Surrogate-model predictions

surrogate HSE06 gives one N atom in an interstitial position as a nearest neighbour of Sc occupying one Si site in 4H-SiC a binding energy (attraction positive) for Sc_Si(-1) + N_i(-1) → Sc_Si–N_i(-2) of 0.16 eV.